# Predictions of a model fitted to DFT for possibly hypothetical materials (not calculations)

* amorphous Si43C26Al24B7 oxide: ML-r2SCAN+rVV10 (remark: a learned potential made the glass) energy of formation ΔEf -2.79 eV atom⁻¹
* antimony-selenium-sulfur glass (24 at.% Sb, 63 at.% Se and 13 at.% S): ML-r2SCAN+D3 (remark: a learned potential made the glass) per-atom formation energy -0.06 eV atom⁻¹